Machine-learning estimates, not calculations

ML-r2SCAN+rVV10 predicts that the rhombohedral oxyfluoride-type YOF(0001)/AgMg(110) interface (remark: this method failed a lab check: a work of adhesion's change between two substrates) has an interfacial work of separation of 0.59 J m-2. ML-r2SCAN+rVV10 gives P21/m TaSe3(001) on Fm-3m Cs2PbCl6(111) (remark: this method failed a lab check: work of separation) an interfacial work of separation of 0.19 J m-2. ML-r2SCAN+rVV10 predicts that PtSi(101) (Pnma)/TaSi2(0001) (P6422) has an interfacial work of separation of 3.28 J m-2. ML-r2SCAN+rVV10 predicts that WC(10-11) (P-6m2)/NaInS2(10-14) (R-3m) (remark: this method failed a lab check: work of separation) has an interfacial work of separation of 2.08 J m-2. ML-r2SCAN+rVV10 predicts that LiZn(111) (Fd-3m)/Bi3Se4(0001) (R-3m) has an interfacial work of separation of 1.18 J m-2. ML-r2SCAN+rVV10 predicts that Ac(100) (Fm-3m)/TiH2(112) (I4/mmm) has an interfacial work of separation of 1.61 J m-2. ML-r2SCAN+rVV10 predicts that Fdd2 Y3Ge5(001) on P6/mmm AlB2(10-11) has an interfacial work of separation of 1.79 J m-2. ML-r2SCAN+rVV10 gives CuSe2(101) (Pnnm)/CuI(100) (F-43m) (remark: this method failed a lab check: work of separation) an interfacial work of separation of 0.51 J m-2. ML-r2SCAN+rVV10 predicts that Ta2O5(110) (C2/c)/SiO2(001) (P41212) has an interfacial work of separation of 2.04 J m-2. ML-r2SCAN+rVV10 gives CuMnAs(100) (P4/nmm)/CuRhO2(10-11) (R-3m) (remark: this method failed a lab check: work of separation) an interfacial work of separation of 2.12 J m-2. ML-r2SCAN+rVV10 gives GaN(11-20) (P63mc)/WO3(001) (P4/nmm) an interfacial work of separation of 0.75 J m-2. ML-r2SCAN+rVV10 gives TmTl(100) (Pm-3m)/Pd3B(001) (Pnma) an interfacial work of separation of 3.58 J m-2. ML-r2SCAN+rVV10 gives Fm-3m LaH2(110) on P63/m Nb3Se4(10-10) an interfacial work of separation of 1.3 J m-2. ML-r2SCAN+rVV10 gives Cu3Al(100) (Pmmn)/Pd2B(010) (Pnnm) an interfacial work of separation of 2.71 J m-2. ML-r2SCAN+rVV10 predicts that Cu3Ge(001) (Pmmn)/Co2Al9(101) (P21/c) has an interfacial work of separation of 2.7 J m-2. ML-r2SCAN+rVV10 predicts that Fm-3m Ca(111) on C2/m Gd3BiO3(001) (remark: this method failed a lab check: work of separation) has an interfacial work of separation of 1.71 J m-2.